These calculated values have been blurred a little, so none is exact

At the approximate hybrid DFT (HSE06) level, Ca on Al's site next to interstitial H in α-Al2O3 in R-3c shows a binding energy (positive if they attract) (between neutral defects) of 5.09 eV.

At the approximate hybrid DFT (HSE06) level, the B<sub>C</sub>–V<sub>C</sub> pair in 3C-SiC shows a binding energy (positive if they attract) (between neutral defects) of 2.11 eV.

At the approximate DFT (r2SCAN) level, vacancy-mediated Ti diffusion on the Cd sublattice in zinc-blende CdTe (net charge 0) shows a migration barrier (in all three dimensions) of 1.97 eV.

At the approximate hybrid DFT (HSE06) level, N on O's site next to a vacancy of Mg in MgO in Fm-3m (remark: N_O–v_Mg can rearrange into a lower defect) shows a binding energy (positive if they attract) (N_O(+1) + v_Mg(0) → N_O–v_Mg(+1)) of 3.77 eV.

At the approximate DFT (r2SCAN) level, W interstitial migration in fluorite-type CaF<sub>2</sub> (doubly positive) (remark: 4 of the search's elastic bands or relaxations gave no result, which could hide a lower path; r2SCAN's barrier changed by -0.58 eV from the smaller supercell to the larger, so it may not be converged in the cell's size; The program warned of excitonic_instability at the lowest form or on the highest hop, so an electronic state may not be the lowest; At the highest saddle the closed shell isn't the lowest electronic state) shows a migration barrier (in all three dimensions) of 3.47 eV.

According to approximate hybrid DFT (HSE06), the Al<sub>Si</sub>–Mg<sub>Si</sub> pair in α-quartz SiO<sub>2</sub> in #154 (remark: the host may rearrange around Al_Si–Mg_Si(+1); the host may rearrange around Al_Si–Mg_Si(0)) has a transition level above valence band (+1/0) of 0.87 eV.

At the approximate hybrid DFT (HSE06) level, Cl interstitial migration in bulk 2H-WS<sub>2</sub> (singly positive) shows a migration barrier (within the (0 0 1) plane) of 0.28 eV.

At the approximate hybrid DFT (HSE06) level, the C<sub>Si</sub>–C<sub>i</sub> pair in diamond cubic Si in #227 shows a binding energy (positive if they attract) (between neutral defects) of 0.75 eV.

According to approximate hybrid DFT (HSE06), the B<sub>Be</sub>–Li<sub>Be</sub> pair in α-BeO has a transition level above valence band (+1/0) of 0.59 eV.

According to approximate hybrid DFT (HSE06), the Li<sub>Ga</sub>–V<sub>O</sub> pair in beta-Ga<sub>2</sub>O<sub>3</sub> in #12 has a binding energy (positive if they attract) (between neutral defects) of 5.05 eV.

At the approximate hybrid DFT (HSE06) level, the V<sub>O</sub>–H<sub>i</sub> pair in anatase TiO<sub>2</sub> in #141 shows a binding energy (positive if they attract) (Fermi level at the host's own trapped hole's level) of 0.11 eV.

According to approximate hybrid DFT (HSE06), the F<sub>O</sub>–F<sub>O</sub> pair in HfZrO<sub>4</sub> in #7 (alloy with ordered site occupancy) has a binding energy (positive if they attract) (F_O(+1) + F_O(+1) → F_O–F_O(+2)) of -0.43 eV.